Throughout this document, values are a machine-learned model's estimates of what the named functional would produce, not calculations or measurements. Some random noise has been added.

The surrogate HSE06 value of the pair stabilization energy (energy saved by combining two neutral defects into a neutral complex) for a defect pair in SiGe (F-43m) with Mn substituting for Si next to Zr substituting for Ge is about 1.81 eV.
Turning to fluorite-type BaF2(111) covered first with a sheet density of 6.1e14 O atoms per cm² and then with Ni(111) (remark: this method failed a lab check: a work of adhesion's change between two substrates), the surrogate r2SCAN+rVV10 relaxed adhesion energy (work per area to split the interface, minimized over which surface keeps the impurity) amounts to about 0.7 J/m2.
We report the surrogate r2SCAN work of separation for the Sn(100)/rhombohedral MoB2-type MoB2(10-14) junction incorporating a sheet density of 1.4e15 N atoms per cm² (remark: not checked against measurements) as 0.9 J/m².
If you need the neutral-pair binding energy (positive when the pair is more stable than its separate neutral parts) for vanadium occupying one Si site with the C_Si substitutional defect as its nearest neighbour in Si, surrogate HSE06 gives 1.4 eV.
Going by surrogate r2SCAN, the interface segregation energy (referenced to the dopant inside the semiconductor, negative if the best interface site attracts it) for As on the Si sublattice in the interfacial region of NbNi3/SiGe(001) (remark: an idealized interface) should be -0.9 eV.
The surrogate r2SCAN best-site segregation energy for one Ge atom in place of a host Si atom at the plane of contact between Sn and Si(001) (remark: an idealized interface) is -0.4 eV.
The short answer is that the surrogate r2SCAN separation energy per unit area (after relaxation, impurity kept on the side that minimizes the energy) for the Pd(111)/wolframite-type ZnWO4(010) interface after the addition of a sheet density of 5.1e14 Cl atoms per cm² (remark: not checked against measurements) is 0.1 J/m².
